Estimates from a network trained on simulations for real and hypothetical materials (not simulated directly).

Na2IrSnH6 in P-3m1, no. 164; ML-r2SCAN; ab-plane effective electron mass: 0.57 mₑ
Rb3Ba2F7 in I4/mmm; ML-r2SCAN; ab-plane effective electron mass: 0.51 mₑ
HgMgS2 in I-42d, no. 122; ML-r2SCAN; ab-plane effective electron mass: 0.207 mₑ
ZnCrTi(VO4)3 in R3c; ML-r²SCAN+U; ab-plane effective electron mass: 5.2 mₑ
PrAlMoS6 in P312, no. 149; ML-r2SCAN; ab-plane effective electron mass: 1.04 mₑ
Mg2CaBr6 in P-31m, no. 162; ML-r²SCAN+U+rVV10; ab-plane effective electron mass: 0.34 mₑ
Al2TeSe2 in I41md; ML-r²SCAN+rVV10; ab-plane effective electron mass: 0.45 mₑ
TlClBr2 in R-3m, no. 166; ML-r²SCAN+rVV10; ab-plane effective electron mass: 0.47 mₑ
Ta2TeH2Se3 in R-3m, no. 166; ML-r²SCAN+rVV10; ab-plane effective electron mass: 0.59 mₑ
ZnAuSbO6 in P4_2nm, no. 102; ML-r2SCAN; ab-plane effective electron mass: 0.82 mₑ
Cs4Rb3KH8 in R-3m, no. 166; ML-r²SCAN+rVV10; ab-plane effective electron mass: 0.51 mₑ
Sr2NCl in R-3m, no. 166; ML-r²SCAN+rVV10; ab-plane effective electron mass: 0.52 mₑ